Task: estimate the ML-DFT (r2SCAN) result for a-Si22Al11.2Ta1.7O65.1 (remark: a learned potential made the glass).
Answer: predicted gap with tail states 4.36 eV

Q: What does ML-hybrid DFT (HSE06) give for a-Si20.1Al9.4Sc6.5O64 (remark: a learned potential made the glass)?
A: The predicted gap with tail states is 5.64 eV.

Q: What does ML-hybrid DFT (HSE06) give for a-Y15.2Al12.9Si9.9O62 (remark: a learned potential made the glass)?
A: The predicted gap with tail states is 5.51 eV.

Task: estimate the ML-r²SCAN+D3 result for a-AsTeSe (atomic ratio As:Te:Se = 21:57:22) (remark: a learned potential made the glass).
Answer: predicted gap without tail states 1.04 eV

Task: estimate the ML-hybrid DFT (HSE06) result for a-Si21.8La11.3Ti2.1O64.8 (remark: a learned potential made the glass).
Answer: predicted gap with tail states 5.18 eV

Task: estimate the ML-hybrid DFT (HSE06) result for a-Si27.4Al9.6O50.4N12.6 (remark: a learned potential made the glass).
Answer: predicted gap with tail states 4.96 eV

Q: What does ML-DFT (r2SCAN) give for a-Si20.7Ti13.8O58.3N7.2 (remark: a learned potential made the glass)?
A: The predicted gap with tail states is 2.44 eV.

Task: estimate the ML-hybrid DFT (HSE06) result for a-Ge27.3Sr9.1O63.6 (remark: a learned potential made the glass).
Answer: predicted gap with tail states 4.53 eV

Task: estimate the ML-hybrid DFT (HSE06) result for a-Al17.7Ta9.7Si7.3O65.3 (remark: a learned potential made the glass).
Answer: predicted gap with tail states 4.99 eV

Task: estimate the ML-r²SCAN+D3 result for a-SiTeS (atomic ratio Si:Te:S = 8:90:2) (remark: a learned potential made the glass).
Answer: predicted gap without tail states 0.93 eV

Q: What does ML-hybrid DFT (HSE06) give for amorphous Ta29Ge8S63 (remark: a learned potential made the glass)?
A: The predicted gap without tail states is 2.64 eV.

Task: estimate the ML-DFT (r2SCAN) result for amorphous Al47Y43Sb10 oxide (remark: a learned potential made the glass).
Answer: predicted gap with tail states 3.81 eV

Q: What does ML-DFT (r2SCAN) give for a-Si29Ta6.4O45.9N18.7 (remark: a learned potential made the glass)?
A: The predicted gap with tail states is 2.44 eV.

Task: estimate the ML-DFT (r2SCAN) result for amorphous Si64Ca29Mg7 oxide (remark: a learned potential made the glass).
Answer: predicted gap with tail states 4.43 eV

Q: What does ML-DFT (r2SCAN) give for a-Ge27.3Sc5.9Y1.4O65.5 (remark: a learned potential made the glass)?
A: The predicted gap with tail states is 3.66 eV.

Q: What does ML-hybrid DFT (HSE06) give for a-AsSbSe (atomic ratio As:Sb:Se = 39:15:46) (remark: a learned potential made the glass)?
A: The predicted gap without tail states is 1.91 eV.

Q: What does ML-DFT (r2SCAN) give for amorphous Al52Y26Si14Ta8 oxide (remark: a learned potential made the glass)?
A: The predicted gap with tail states is 4.25 eV.

Task: estimate the ML-hybrid DFT (HSE06) result for amorphous La54As46 oxynitride with 37% N (remark: a learned potential made the glass).
Answer: predicted gap with tail states 3.55 eV

Q: What does ML-hybrid DFT (HSE06) give for a-GeSiSe (atomic ratio Ge:Si:Se = 7:16:77) (remark: a learned potential made the glass)?
A: The predicted gap without tail states is 2.54 eV.

Task: estimate the ML-hybrid DFT (HSE06) result for a-SbTeSeS (atomic ratio Sb:Te:Se:S = 41:9:43:7) (remark: a learned potential made the glass).
Answer: predicted gap without tail states 1.74 eV

Q: What does ML-hybrid DFT (HSE06) give for amorphous Al<sub>2</sub>O<sub>3</sub>-Ta<sub>2</sub>O<sub>5</sub>-TeO<sub>2</sub> (molar ratio 34.7:30.6:34.7) (remark: a learned potential made the glass)?
A: The predicted gap with tail states is 4.37 eV.

Q: What does ML-hybrid DFT (HSE06) give for a-Al20.3La9.2Si8.8O61.8 (remark: a learned potential made the glass)?
A: The predicted gap with tail states is 5.50 eV.

Q: What does ML-r²SCAN+D3 give for a-GaGeSbSe (atomic ratio Ga:Ge:Sb:Se = 11:12:14:63) (remark: a learned potential made the glass)?
A: The predicted gap without tail states is 1.72 eV.

Task: estimate the ML-DFT (r2SCAN) result for amorphous Ta53As32La15 oxide (remark: a learned potential made the glass).
Answer: predicted gap with tail states 3.69 eV